Surrogate-model predictions

estimated HSE06 run on 4H-SiC (space group P63mc), first-neighbour pair formed by Al substituting for Si and a single Sn atom replacing Si finished: association energy for Al_Si(-1) + Sn_Si(0) → Al_Si–Sn_Si(-1) = -0.04 eV
ML-predicted HSE06 run on polar orthorhombic HfO2, Na_i interstitial beside an extra, interstitial C atom finished: binding energy (attraction positive) for C_i(-2) + Na_i(+1) → C_i–Na_i(-1) = 0.77 eV
surrogate HSE06 run on rutile SnO2, Ga substituting for Sn in the first coordination shell of one Cr atom in an interstitial position finished: binding energy, neutral complex from neutral partners = 3.03 eV
ML-estimated HSE06 run on monoclinic ZrO2, complex of C in place of one Zr atom and substitutional In on the Zr sublattice finished: binding energy of the pair in charge state +2 = 1 eV
surrogate r2SCAN run on MgO (space group Fm-3m), Co(i), q = +2, rock-salt finished: migration enthalpy = 0.67 eV
estimated HSE06 run on zincite (ZnO), nearest-neighbour pair of one Na atom in an interstitial position and Nb occupying one Zn site finished: binding energy, neutral complex from neutral partners = -0.4 eV
surrogate HSE06 run on β-Ga2O3, substitutional Ca on the Ga sublattice paired with a Ni_Ga substitution (remark: shallow levels aren't counted) finished: thermodynamic 0/-1 level above the valence band = 1.55 eV
ML-estimated HSE06 run on HfZrO4 (space group Pc), Ga on O's site next to Zn on Hf's site, an ordered alloy (remark: shallow levels aren't counted) finished: ε(-2/-3) referenced to the valence band edge = 3.77 eV
surrogate HSE06 run on bulk 2H-WSe2, single S atom replacing Se paired with Mg on the W sublattice at nearest-neighbour distance (remark: shallow levels aren't counted) finished: CBM-referenced depth of ε(-1/-2) = 0.72 eV
ML-estimated HSE06 run on zinc-blende ZnS, Cu_i interstitial beside indium substituting for zinc finished: energy gain upon In_Zn(+1) + Cu_i(+1) → In_Zn–Cu_i(+2) = -0.34 eV
surrogate HSE06 run on wurtzite GaN (space group P63mc), Hf on Ga's site next to S on N's site finished: neutral complex dissociation energy = -0.75 eV
estimated HSE06 run on h-BN (space group P63/mmc), F at a N site paired with an extra, interstitial F atom (remark: shallow levels aren't counted) finished: transition level for 0/-1 relative to the VBM = 4.79 eV
surrogate HSE06 run on β-Si3N4, Ag_Si substitution next to a Sn_Si substitution (remark: shallow levels aren't counted) finished: transition level above valence band (-2/-3) = 3.02 eV
ML-estimated HSE06 run on θ-Al2O3, Ag on Al's site next to Sc on Al's site (remark: shallow levels aren't counted) finished: transition level for +1/0 relative to the VBM = 0.33 eV
ML-estimated HSE06 run on C (space group Fd-3m), interstitially diffusing B [-2], diamond-cubic finished: migration barrier = 2.7 eV
estimated HSE06 run on wurtzite AlN, Fe atom occupying an Al site next to an I_N substitution finished: neutral complex dissociation energy = 2.59 eV
ML-HSE06 run on alpha-quartz SiO2 (space group P3221), complex of substitutional Y on the Si sublattice and a Li_i interstitial finished: binding energy of the pair in charge state +1 = 0.72 eV
ML-estimated HSE06 run on rhombohedral perovskite LaAlO3, single O vacancy next to substitutional B on the La site (remark: shallow levels aren't counted) finished: (0/-2) level measured from the valence band maximum = 4.43 eV
ML-HSE06 run on cubic Sc2O3 (space group Ia-3), Cd replacing a Sc atom paired with a Te atom occupying an O site finished: binding energy (positive if they attract) (Cd_Sc(+1) + Te_O(+4) → Cd_Sc–Te_O(+5)) = 0.98 eV
ML-estimated HSE06 run on zinc-blende GaAs, Ca on Ga's site next to a vacancy of As (remark: shallow levels aren't counted) finished: ε(+2/0) − E_V = 0.23 eV
estimated HSE06 run on rutile GeO2, Sb on the Ge sublattice immediately neighbouring the Cu interstitial finished: binding energy (positive if they attract) (Sb_Ge(+1) + Cu_i(+1) → Sb_Ge–Cu_i(+2)) = -0.29 eV
estimated HSE06 run on bixbyite Y2O3, Ba substituting for Y paired with an O atom at an interstitial site finished: binding energy (positive if they attract) (between neutral defects) = 0.83 eV
ML-estimated HSE06 run on InGaZnO4 (space group P2/m), Nb in place of one Ga atom paired with S on the O site, an ordered alloy (remark: shallow levels aren't counted) finished: thermodynamic charge transition level (+6/+4) from the valence band = 0.15 eV
estimated r2SCAN meta-GGA run on YAG (space group No. 230), migration of the vanadium interstitial, garnet, q=+2 finished: migration barrier = 1.13 eV